Properties predicted by machine learning (not simulated directly):

Q: What does ML-DFT (r2SCAN) give for Mg2Au3AgSb4 in P-4m2?
A: The C66 is 14.4 GPa.